Estimates for ideal, clean interfaces

P63/mmc Ti(10-11) on Pnma Ni3B(010) was studied in ML-predicted r²SCAN+rVV10, where its work of separation equals 5.7 J m⁻².
Within ML-predicted r²SCAN+rVV10, CaZrO3(100) on a Bi2GeO5(100) substrate is found to have a work of separation of 2 J m⁻².
Within ML-predicted r²SCAN+rVV10, CoAl(110) on a ZrRu(100) substrate is found to have a work of separation of 4.1 J m⁻².
Within ML-predicted r²SCAN+rVV10, CsPbCl3(110) on a rhombohedral Al2O3(01-12) substrate is found to have a work of separation of 0.6 J m⁻².
Pm-3m ZrRh3(100) on Cmcm CaAg(010) was studied in ML-predicted r²SCAN+rVV10, where its work of separation equals 2.7 J m⁻².
ZrRu(110) on an Au(110) substrate was studied in ML-predicted r²SCAN+rVV10, where its work of separation equals 3.4 J m⁻².
P-3m1 Sc2C(0001) on P63mc MoN(11-20) was studied in ML-predicted r²SCAN+rVV10, where its work of separation equals 3.7 J m⁻².
ScAl3(110) on a PdCoO2(01-15) substrate was studied in ML-predicted r²SCAN+rVV10, where its work of separation equals 3.6 J m⁻².
Within ML-predicted r²SCAN+rVV10, Ta3Al2C(100) on a B(01-12) substrate (remark: this method failed a lab check: work of separation) is found to have a work of separation of 4.4 J m⁻².
I4/mmm WSi2(001) on Pm-3n V3Sn(100) was studied in ML-predicted r²SCAN+rVV10, where its work of separation equals 3.9 J m⁻².
I4/mmm SnF4(001) on I4/mmm BaO2(001) was studied in ML-predicted r²SCAN+rVV10, where its work of separation equals 0.3 J m⁻².
InN(10-10) on an AlF3(01-12) substrate was studied in ML-predicted r²SCAN+rVV10, where its work of separation equals 0.4 J m⁻².
Within ML-predicted r²SCAN+rVV10, PbTe(111) on a PtO2(010) substrate is found to have a work of separation of 1.2 J m⁻².
Within ML-predicted r²SCAN+rVV10, Pnma Sb2Se3(100) on I-42m Cu2HgGeS4(001) is found to have a work of separation of 0.3 J m⁻².
Pm-3m TbHg(100) on I4/m Hf5Te4(100) was studied in ML-predicted r²SCAN+rVV10, where its work of separation equals 1.7 J m⁻².
Within ML-predicted r²SCAN+rVV10, the N-terminated antiperovskite-structured Ti3AlN(111)/Zn(0001) interface (remark: this method has passed no lab check, and failed one on pairs that react) is found to have a work of separation of 1.7 J m⁻².